Surrogate-model predictions

According to ML-r2SCAN+rVV10, Mg (0001)/ZnGa$_{2}$O$_{4}$ (001) (remark: this method failed a lab check: a work of adhesion's change between two substrates) has a work of separation of 1.24 J m-2. According to ML-r2SCAN+rVV10, hexagonal ScB$_{2}$ (11-20) on cubic Li$_{2}$Se (111) (remark: this method failed a lab check: work of separation) has a work of separation of 1.03 J m-2. At the ML-r2SCAN+rVV10 level, orthorhombic Ag$_{2}$SO$_{4}$ (001) on orthorhombic LaInO$_{3}$ (110) shows a work of separation of 1.04 J m-2. According to ML-r2SCAN+rVV10, TiAl3-type NbGa$_{3}$ (101) on hexagonal PbI$_{2}$ (0001) (remark: this method failed a lab check: work of separation) has a work of separation of 0.47 J m-2.